About these data: all values are estimated by a machine-learned model of the named method and are neither calculated nor measured. Some random noise has been added.

The surrogate r²SCAN functional places the segregation energy (energy change on moving the dopant from inside the semiconductor to its most stable interface site) for the Mn_i defect where La5Si3 (relaxed from COD 1531377) meets SiGe(001) (remark: an idealized interface) at about -1.82 eV.
Next is an overlayer of In(101) on ZrSi2(001) (C49 structure) with 5.5 B atoms per square nanometre at the buried interface (remark: this method has passed no lab check, and failed one on pairs that react), where surrogate r2SCAN+rVV10 puts the interfacial work of separation (both surfaces relaxed, impurity retained by the one that binds it more strongly) at 1.09 J m⁻².
Surrogate r²SCAN puts the bulk-to-interface transfer energy (dopant energy at the best interface site minus that in the semiconductor) for a single H interstitial located at the Ge(111)/ScGe (CrB type) boundary (remark: an idealized interface) at -1.3 eV.
Within surrogate HSE06, the binding energy Eb for neutral defects (positive means attraction) for a complex of Ti-site Ni and Ti-site Li (NiTi–LiTi) in anatase titania comes to 0.3 eV.
For the defect in diamond cubic Si (Fd-3m) made by adding an extra Mo atom between lattice sites to a vacancy decorated with one N on adjacent substitutional sites, the trap binding energy (last interstitial only, all species neutral, positive if trapped) at the surrogate HSE06 level of theory is about 2.9 eV.
Property: segregation energy; system: the Zn_Si substitutional defect at the interface of Si(111) with an overlayer of ScSi (CrB type) (remark: an idealized interface); surrogate r²SCAN value: -2.0 eV.
Next is Au(001) bonded to MoB2(10-14) (rhombohedral MoB2 structure) with Cl at an areal density of 4.3 nm^-2 in between (remark: this method has passed no lab check, and failed one on pairs that react), where surrogate r2SCAN+rVV10 puts the work of separation (relaxed, with the impurity staying on whichever surface gives the lower energy) at 0.89 J m⁻².
With the surrogate r²SCAN functional, the dopant segregation energy (best interface site relative to the semiconductor interior, negative if the interface is preferred) for Te on the Si sublattice at the junction of Hf and Si(110) (remark: an idealized interface) works out to -2.29 eV.
